AgMo2SbO8 (space group I-4, no. 82) by ML-r²SCAN with spin–orbit coupling => r2SCAN+SOC band gap 1.87 eV
Li3MgCd12P13 (space group C2/m, no. 12) by ML-r²SCAN with spin–orbit coupling => r2SCAN+SOC band gap 0.75 eV
RbBaTaSe4 (space group Pnma, no. 62) by ML-r²SCAN with spin–orbit coupling => r2SCAN+SOC band gap 2.16 eV
KRb3Be4Ga4F24 (space group R-3c) by ML-r²SCAN with spin–orbit coupling => r2SCAN+SOC band gap 7.32 eV
MgNa2F4 (space group P-62m) by ML-r²SCAN with spin–orbit coupling => r2SCAN+SOC band gap 7.50 eV
CeCuOS (space group P4/nmm, no. 129) by ML-r²SCAN with spin–orbit coupling => r2SCAN+SOC band gap 0.39 eV
Rb2OsCdH6 (space group P-3m1, no. 164) by ML-r²SCAN with spin–orbit coupling => r2SCAN+SOC band gap 2.38 eV
Rb2NaZrOF5 (space group I4mm, no. 107) by ML-r²SCAN with spin–orbit coupling => r2SCAN+SOC band gap 5.61 eV